Estimated by a model fitted to DFT

{"compound": "AlAs", "system": "Mn_{i}-Te_{As} pair", "method": "ML-estimated HSE06", "Eb for neutral pair from neutral constituents (positive = bound) [eV]": 0.19}